Estimates for ideal, clean interfaces

NbTe2(10-1) (C2/m)/PtS(101) (P42/mmc) stack by ML-r2SCAN+rVV10 (remark: this method failed a lab check: work of separation) -> work per unit area to separate the interface into two free surfaces 0.59 J/m²
ScS(100) (Fm-3m)/W2C(111) (Pbcn) stack by ML-r2SCAN+rVV10 -> work per unit area to separate the interface into two free surfaces 2.49 J/m²
Fm-3m Rh(111) on P63/mmc LiNbO2(0001) by ML-r2SCAN+rVV10 (remark: this method failed a lab check: work of separation) -> work per unit area to separate the interface into two free surfaces 1.24 J/m²
ScSi(111) (Cmcm)/HfC(100) (Fm-3m) stack by ML-r2SCAN+rVV10 -> work per unit area to separate the interface into two free surfaces 2.17 J/m²
YGe(111) (Cmcm)/TiH2(112) (I4/mmm) stack by ML-r2SCAN+rVV10 -> work per unit area to separate the interface into two free surfaces 1.69 J/m²
Ga2O3(01-12) (R-3c)/Cu3NbS4(110) (P-43m) stack by ML-r2SCAN+rVV10 -> work per unit area to separate the interface into two free surfaces 0.75 J/m²
Sc3InN(110) (Pm-3m)/BaBiO3(010) (C2/m) stack by ML-r2SCAN+rVV10 (remark: this method failed a lab check: work of separation) -> work per unit area to separate the interface into two free surfaces 4.26 J/m²
Ta2C(0001) (P-3m1)/SrCl2(111) (Fm-3m) stack by ML-r2SCAN+rVV10 (remark: this method failed a lab check: work of separation) -> work per unit area to separate the interface into two free surfaces 0.66 J/m²
Pt(100) (Fm-3m)/Co(111) (Fm-3m) stack by ML-r2SCAN+rVV10 -> work per unit area to separate the interface into two free surfaces 4.7 J/m²
As(0001) (R-3m)/BaTe2(112) (I4/mcm) stack by ML-r2SCAN+rVV10 (remark: this method failed a lab check: work of separation) -> work per unit area to separate the interface into two free surfaces 0.4 J/m²
V3B4(001) (Immm)/Ag3Sn(100) (Pmmn) stack by ML-r2SCAN+rVV10 -> work per unit area to separate the interface into two free surfaces 2.82 J/m²
Cu3Au(111) (Pm-3m)/LuS(100) (Fm-3m) stack by ML-r2SCAN+rVV10 -> work per unit area to separate the interface into two free surfaces 1.98 J/m²